Crystal, Space group, Case, Functional, Remark, Result
TiTe₂ contact to single-layer PbI₂, -, -, ML-r²SCAN+rVV10 with HSE06 band edges, this method failed a lab check, electron barrier 0.78 eV
PtTe contact to single-layer ZrS₂, -, -, ML-r²SCAN+rVV10, -, unrelaxed work of separation 0.29 J/m²
SrMgIr₂Ga₂ (112̄0) surface, "P3̄m1, #164", -, an ML model of the study of adsorption in HSE06+D4 (starting from r²SCAN's structures), -, adsorption energy of O by HSE06+D4 -0.83 eV
ZnRhF₆, "R3̄, #148", -, ML-DFT-HSE06, -, electronic permittivity 2.87
amorphous hafnium zirconium silicon lutetium oxide (Hf₀.₇₅Zr₀.₁₂Si₀.₀₇Lu₀.₀₆O₁.₉₇), -, -, ML-DFT-r2SCAN, a learned potential made the glass, static dielectric constant 18.2
CuGe₂O₅, "P1̄, #2", "interchange of one Cu atom and one Ge atom, charge: 0", ML-DFT-r2SCAN, -, energy to exchange two nearby atoms 2.03 eV
"amorphous Te-Ge-P-S (20 at.% Ge, 10 at.% P and 3 at.% S, balance Te)", -, -, ML-r²SCAN with HSE06's shift, a learned potential made the glass; this method failed a lab check, estimated Tauc gap 0.57 eV
"amorphous Te-Ge-Ga (27 at.% Ge and 24 at.% Ga, balance Te)", -, -, ML-r²SCAN+D3, a learned potential made the glass, formation energy -0.12 eV/atom
ordered Mg₀.₂₅Zn₀.₇₅Te, "P4̄m2, #115", "V_Te⁰ defect, Te-rich conditions", ML-r²SCAN+rVV10, -, formation energy 3.54 eV
Pd (111) on a wurtzite-type BeO (112̄0) substrate, -, -, ML-r²SCAN+rVV10, this method failed a lab check, work of separation 0.85 J/m²
Al (111) on a ZrO₂ (001) (baddeleyite type) substrate, -, -, ML-r²SCAN+rVV10, this method failed a lab check, work of separation 1.34 J/m²
LiZnBeAlS₄, "Pc, #7", "V_Li defect, under the most favorable growth conditions for the defect", ML-r²SCAN with HSE06 band edges, further charges may be stable, formation energy with Fermi level in mid gap -0.04 eV
Sc on Ga2AsP(110), -, -, ML-DFT-r2SCAN, -, interface energy -3.15 J/m²
CuNb₃O₈, "P2₁/c, #14", Hᵢ defect, ML-DFT-HSE06, further charges may be stable, transition level above valence band (+1/0) 1.29 eV
ZrCu₄Au, "F4̄3m, #216", -, ML-DFT-r2SCAN, -, plasma frequency 3.80 eV
"amorphous Te-Ge-S (35 at.% Ge and 12 at.% S, balance Te)", -, -, ML-r²SCAN+D3, a learned potential made the glass, formation energy 0.00 eV/atom
BaIn4Se7, P31m, Ba vacancy, ML-DD-RSH-CAM, further charges may be stable, transition level above valence band (0/-1) 0.78 eV
CaMg₁₄Sb (001) surface, "Amm2, #38", -, ML-DFT-r2SCAN, -, surface energy 0.59 J/m2
molybdenum, -, dilute solid solution of indium, ML-DFT-r2SCAN, -, heat of solution from its element 0.84 eV
Bi₃Se₂Cl₁₀, "P1̄, #2", -, ML-r²SCAN+rVV10, -, hole mass 8.6 m_e
amorphous In46Ga23Ag24Si7 oxide, -, -, ML-DFT-r2SCAN, a learned potential made the glass, static dielectric constant 14.5
non-crystalline Al36.5Pb10.9O26.3N26.3, -, -, ML-r²SCAN+rVV10, a learned potential made the glass, Young's modulus 126 GPa
Cu₂As on c-BN (110), -, -, ML-r²SCAN with HSE06 band edges, this method failed a lab check, electron barrier 2.68 eV
Cs2PbSnBi2, Pnma, -, ML-DFT-r2SCAN, -, formation energy -0.38 eV/atom